Surrogate-model predictions

Task: estimate the ML-predicted HSE06 result for Be on Al's site next to interstitial Mn in α-Al2O3 in R-3c.
Answer: binding energy Eb for Be_{Al}⁻ + Mn_{i}⁰ ⇌ (Be_{Al}-Mn_{i})⁻ (positive = bound) 0.55 eV

Q: What does ML-HSE06 give for the Y–N complex (Y_{Hf}–N_{O}) in monoclinic HZO in Pc (atomically ordered alloy)?
A: The binding energy Eb for neutral defects (positive = bound) is 1.51 eV.

Q: What does surrogate HSE06 give for vanadium diffusing interstitially in diamond-cubic silicon (-1 charge state)?
A: The migration barrier is 1.37 eV.

Task: estimate the ML-HSE06 result for C on Si's site next to interstitial Fe in 3C-SiC in F-43m (remark: shallow levels aren't counted).
Answer: ε(2+/+) − Ev 1 eV

Q: What does surrogate r2SCAN give for Ta diffusing interstitially in rutile titanium dioxide (+5 charge state)?
A: The migration barrier is 1.32 eV.

Task: estimate the ML-predicted HSE06 result for the Mn–Ba complex (Mn_{Zr}–Ba_{Zr}) in m-zirconia.
Answer: binding energy Eb for Ba_{Zr}²⁻ + Mn_{Zr}⁻ ⇌ (Ba_{Zr}-Mn_{Zr})³⁻ (positive = bound) 0.2 eV

Q: What does ML-predicted HSE06 give for the Ni–W complex (Ni_{i}–W_{Hf}) in orthorhombic hafnium oxide in Pca2_1 (remark: shallow levels aren't counted)?
A: The ε(4+/3+) − Ev is 1.99 eV.

Q: What does surrogate HSE06 give for Ba on Ga's site next to Sb on Zn's site in InGaZnO4 in P2/m (an ordered alloy) (remark: shallow levels aren't counted)?
A: The ε(2+/0) − Ev is 2.41 eV.

Q: What does ML-HSE06 give for the Zr–Al complex (Zr_{B}–Al_{B}) in zinc-blende boron nitride?
A: The binding energy Eb for Al_{B}⁰ + Zr_{B}⁺ ⇌ (Al_{B}-Zr_{B})⁺ (positive = bound) is -0.06 eV.

Q: What does surrogate HSE06 give for the Co–La complex (Co_{i}–La_{W}) in tungstenite (tungsten disulfide) in P6_3/mmc (remark: shallow levels aren't counted)?
A: The ε(0/-) − Ev is 0.56 eV.

Task: estimate the estimated HSE06 result for the Ga–C complex (Ga_{i}–C_{i}) in beta-gallium oxide (remark: shallow levels aren't counted).
Answer: ε(5+/4+) − Ev 1.66 eV

Q: What does surrogate r2SCAN give for vanadium diffusing interstitially in zinc-blende cadmium telluride (+1 charge state)?
A: The migration barrier is 0.74 eV.

Q: What does surrogate HSE06 give for the vacancy–Si complex (V_{O}–Si_{N}) in orthorhombic disilicon dinitride oxide in Cmc2_1?
A: The binding energy Eb for Si_{N}⁺ + V_{O}²⁺ ⇌ (Si_{N}-V_{O})³⁺ (positive = bound) is -0.63 eV.

Task: estimate the estimated HSE06 result for the C–Zn complex (C_{i}–Zn_{Ga}) in wurtzite gallium nitride in P6_3mc.
Answer: binding energy Eb for neutral defects (positive = bound) 2.7 eV

Task: estimate the ML-HSE06 result for the N–Be complex (N_{O}–Be_{O}) in wurtzite beryllium oxide.
Answer: binding energy Eb for Be_{O}⁰ + N_{O}⁻ ⇌ (Be_{O}-N_{O})⁻ (positive = bound) 1.25 eV

Q: What does ML-HSE06 give for the vacancy–Ti complex (V_{O}–Ti_{Sn}) in rutile tin dioxide in P4_2/mnm (remark: shallow levels aren't counted)?
A: The ε(+/0) − Ev is 2.71 eV.

Q: What does estimated HSE06 give for the Y–C complex (Y_{Mo}–C_{S}) in 2H-molybdenum disulfide (remark: shallow levels aren't counted)?
A: The ε(0/-) − Ev is 0.23 eV.

Task: estimate the ML-predicted HSE06 result for the Br–B complex (Br_{O}–B_{Sc}) in cubic scandium oxide in Ia-3.
Answer: binding energy Eb for B_{Sc}²⁻ + Br_{O}⁻ ⇌ (B_{Sc}-Br_{O})³⁻ (positive = bound) 1.8 eV

Q: What does estimated r2SCAN give for As diffusing interstitially in tetragonal strontium titanate (+3 charge state)?
A: The migration barrier is 1.04 eV.

Task: estimate the estimated HSE06 result for vacancy-mediated P diffusion on the O sublattice in bixbyite indium oxide (+1 charge state).
Answer: migration barrier 2.23 eV

Q: What does ML-estimated r2SCAN give for Ni migration by the interstitial mechanism in InP in F-43m (zinc-blende, charge 0)?
A: The migration barrier is 0.76 eV.

Q: What does surrogate HSE06 give for the Ca–B complex (Ca_{Si}–B_{Si}) in α-quartz silica?
A: The binding energy Eb for B_{Si}⁰ + Ca_{Si}⁰ ⇌ (B_{Si}-Ca_{Si})⁰ (positive = bound) is 2.48 eV.

Task: estimate the ML-estimated HSE06 result for the F–Cr complex (F_{i}–Cr_{Ge}) in zinc-blende SiGe in F-43m (atomically ordered alloy).
Answer: binding energy Eb for Cr_{Ge}⁰ + F_{i}⁻ ⇌ (Cr_{Ge}-F_{i})⁻ (positive = bound) 0.45 eV

Task: estimate the ML-HSE06 result for Cu on Zn's site next to interstitial K in wurtzite ZnO in P63mc.
Answer: binding energy Eb for Cu_{Zn}⁰ + K_{i}⁺ + e⁻ ⇌ (Cu_{Zn}-K_{i})⁰ (positive = bound) 0.87 eV